Output of a DFT surrogate for real and hypothetical materials:

Within ML-hybrid DFT (HSE06), the point defect Ni_Bi in triclinic bismuth vanadium oxide (Bi4V2O11) (#2) (remark: further charges may be stable) is found to have a donor level (+1/0) above E_v of 0.3 eV.

The point defect B_V in monoclinic strontium pyrovanadate (#12) was studied in ML-r2SCAN with HSE06 band edges (remark: further charges may be stable), where its donor level (+1/0) above E_v equals 1.6 eV.

Within ML-hybrid DFT (HSE06), the point defect Er_Zn in hexagonal zinc oxide (#186) (remark: further charges may be stable; 4f levels left out) is found to have a donor level (+1/0) above E_v of 2.5 eV.

Within ML-r2SCAN+rVV10 with HSE06 band edges, the point defect P_Ga in monoclinic indium gallium phosphide (InGa2P3) (#9) (remark: further charges may be stable) is found to have a donor level (+1/0) above E_v of 1.2 eV.

The point defect V_Ga in monoclinic gallium aluminum selenide (GaAl5Se6) (#12) was studied in ML-r2SCAN+rVV10 with HSE06 band edges (remark: further charges may be stable), where its donor level (+1/0) above E_v equals 0.3 eV.

Within ML-hybrid DFT (HSE06), the point defect N_F in trigonal Ca4GaBN4F2 (#164) (remark: further charges may be stable) is found to have a donor level (+1/0) above E_v of 0.6 eV.

Interstitial Se in Ca3MgSe4 (Pm-3m) was studied in ML-r2SCAN with HSE06 band edges (remark: further charges may be stable), where its donor level (+1/0) above E_v equals 0.3 eV.

The point defect Y_Hg in orthorhombic strontium mercury selenide (SrHgSe2) (#26) was studied in ML-r2SCAN+rVV10 with HSE06 band edges (remark: further charges may be stable), where its donor level (+1/0) above E_v equals 1.4 eV.

The point defect Se_P in tetragonal LaZnPO (#129) was studied in ML-hybrid DFT (HSE06) (remark: further charges may be stable), where its donor level (+1/0) above E_v equals 1.4 eV.

The point defect W_Sb in monoclinic cesium monoantimonide (#14) was studied in ML-r2SCAN+rVV10 with HSE06 band edges (remark: further charges may be stable), where its donor level (+1/0) above E_v equals 0.5 eV.

The point defect Si_Sn in stannite-type CZTS was studied in ML-r2SCAN with HSE06 band edges (remark: further charges may be stable), where its donor level (+1/0) above E_v equals 0.0 eV.

Within ML-hybrid DFT (HSE06), Er on Cd's site in Cd3SiO5 (P4/nmm) (remark: further charges may be stable; 4f levels left out) is found to have a donor level (+1/0) above E_v of 2.5 eV.

Tm on Zn's site in Cd3ZnTe4 (P-43m) was studied in ML-r2SCAN+rVV10 with HSE06 band edges (remark: further charges may be stable; 4f levels left out), where its donor level (+1/0) above E_v equals 1.7 eV.

Within ML-r2SCAN+rVV10 with HSE06 band edges, the point defect Cl_S in monoclinic Ba3As2H16C18S10 (#15) (remark: further charges may be stable) is found to have a donor level (+1/0) above E_v of 1.4 eV.

Within ML-hybrid DFT (HSE06), the point defect V_N in monoclinic Ca3MgGa2Sb2N8 (#7) (remark: further charges may be stable) is found to have a donor level (+1/0) above E_v of 2.4 eV.

The point defect Si_Sb in trigonal BaNbSbO6 (#163) was studied in ML-hybrid DFT (HSE06) (remark: further charges may be stable), where its donor level (+1/0) above E_v equals 1.2 eV.